Estimated by a model fitted to DFT

When the tetragonal MoB(001)/monoclinic NdS₂(100) interface is calculated with ML-estimated r2SCAN+rVV10 (remark: this method failed a lab check: work of separation), the work per unit area to separate the interface into two free surfaces is 1.46 J/m².
When the tetragonal WSi₂(001)/SiC(110) [F4̄3m] interface is calculated with ML-estimated r2SCAN+rVV10 (remark: this method failed a lab check: work of separation), the work per unit area to separate the interface into two free surfaces is 3.35 J/m².
When Pnma CaSnO3(001) on P42/mnm Bi2MgO6(110) is calculated with ML-estimated r2SCAN+rVV10, the work per unit area to separate the interface into two free surfaces is 1.28 J/m².
We ran ML-estimated r2SCAN+rVV10 on Pmmn RuB2(100) on P-3m1 PdTe2(0001) and found that its work per unit area to separate the interface into two free surfaces is 1.55 J/m².
When Pm-3n V3Si(110) on P63/mmc Ru(10-11) is calculated with ML-estimated r2SCAN+rVV10, the work per unit area to separate the interface into two free surfaces is 5.75 J/m².
We ran ML-estimated r2SCAN+rVV10 on I4/mmm Ca4Bi2O(001) on P-3m1 Ho2O2Se(0001) and found that its work per unit area to separate the interface into two free surfaces is 0.6 J/m².
We ran ML-estimated r2SCAN+rVV10 on P4/mmm CoPt(101) on Pm-3m TmMg(110) and found that its work per unit area to separate the interface into two free surfaces is 3.92 J/m².
When the tetragonal MnAl(001)/cubic NdS(100) interface is calculated with ML-estimated r2SCAN+rVV10, the work per unit area to separate the interface into two free surfaces is 2.06 J/m².
We ran ML-estimated r2SCAN+rVV10 on Fm-3m ThN(111) on R-3m Ca2PI(10-14) (remark: this method failed a lab check: work of separation) and found that its work per unit area to separate the interface into two free surfaces is 0.91 J/m².
When P3221 SiO2(01-11) on Pnna BiTaO4(110) is calculated with ML-estimated r2SCAN+rVV10, the work per unit area to separate the interface into two free surfaces is 1.84 J/m².
We ran ML-estimated r2SCAN+rVV10 on the orthorhombic PtGe(001)/tetragonal WSi₂(110) interface and found that its work per unit area to separate the interface into two free surfaces is 2.54 J/m².
We ran ML-estimated r2SCAN+rVV10 on the monoclinic Ir₄Si₅(001)/cubic TiIr₃(110) interface and found that its work per unit area to separate the interface into two free surfaces is 5.13 J/m².
When the cubic Ta(110)/tetragonal BaSe₃(100) interface is calculated with ML-estimated r2SCAN+rVV10 (remark: this method failed a lab check: work of separation), the work per unit area to separate the interface into two free surfaces is 3.64 J/m².
When the monoclinic HfTe₃(001)/orthorhombic CaAg(001) interface is calculated with ML-estimated r2SCAN+rVV10, the work per unit area to separate the interface into two free surfaces is 1.62 J/m².
We ran ML-estimated r2SCAN+rVV10 on the hexagonal ZrTe(101̄0)/orthorhombic LaCrO₃(001) interface (remark: this method failed a lab check: work of separation) and found that its work per unit area to separate the interface into two free surfaces is 0.67 J/m².
We ran ML-estimated r2SCAN+rVV10 on the cubic TiC(100)/tetragonal SrGa₄(112) interface and found that its work per unit area to separate the interface into two free surfaces is 1.8 J/m².